Machine-learning estimates, not calculations

Compound, Symmetry, Case, Method, Result
4H-silicon carbide, "P6_3mc, hexagonal", "migration of the Mg interstitial, charge state +2", ML-predicted r2SCAN meta-GGA, migration barrier 2.46 eV
o-hafnia, "Pca2_1, orthorhombic", (C_O + Lu_Hf) complex, ML-predicted HSE06 hybrid DFT, binding energy (positive if they attract) (between neutral defects) 2.88 eV